* Hf5N3 [Pnma]: ML-GGA-PBEsol electrical resistivity at 300 K 80 uOhm cm
* Sc2B3C [Cmcm]: ML-r²SCAN electrical resistivity at 300 K 18.8 uOhm cm
* Ag₃In [Pm-3m, cubic]: ML-r²SCAN electrical resistivity at 300 K 5.2 uOhm cm
* DyMg₉Si₆BIr₄ [P6/mmm, hexagonal]: ML-r²SCAN electrical resistivity at 300 K 36.3 uOhm cm